Estimated by a model fitted to DFT

* Sr(001) in contact with MoC(10−10): ML-estimated r2SCAN+rVV10 (remark: this method has passed no lab check, and failed one on pairs that react) W_sep 2.24 J/m^2
* orthorhombic SiSe2(110) on orthorhombic Sr2In2O5(100): ML-estimated r2SCAN+rVV10 W_sep 0.55 J/m^2
* tetragonal Nb3B2(100) on orthorhombic AlGaN2(010) [wurtzite (10-10)]: ML-estimated r2SCAN+rVV10 (remark: this method failed a lab check: work of separation) W_sep 2.85 J/m^2
* hexagonal V2AlC(0001) on cubic TiRe(111): ML-estimated r2SCAN+rVV10 W_sep 5.33 J/m^2
* hexagonal Pr(0001) on cubic ZrRh3(110): ML-estimated r2SCAN+rVV10 W_sep 3.95 J/m^2
* monoclinic HfS3(001) on rhombohedral B(11-20): ML-estimated r2SCAN+rVV10 W_sep 1.93 J/m^2
* cubic HfMo2(100) on cubic TiIr3(110): ML-estimated r2SCAN+rVV10 W_sep 6.12 J/m^2
* monoclinic NdS2(100) on orthorhombic LaInO3(001): ML-estimated r2SCAN+rVV10 W_sep 1.22 J/m^2
* cubic InTe(111) on orthorhombic YSi(010): ML-estimated r2SCAN+rVV10 W_sep 1.67 J/m^2
* Tl(0001) in contact with Cu2O(111): ML-estimated r2SCAN+rVV10 (remark: this method failed a lab check: a work of adhesion's change between two substrates) W_sep 1.22 J/m^2
* P6/mmm ThIr5(11-21) on P-31m Ta2N(0001): ML-estimated r2SCAN+rVV10 W_sep 6.02 J/m^2
* tetragonal TiAl3(001) on tetragonal Mo2N(001): ML-estimated r2SCAN+rVV10 W_sep 3.68 J/m^2